Crystal; Symmetry; Method; Predicted band-gap energy [eV]
triclinic As2Ba8O24P2Sn3; P1; ML-HSE; 4.33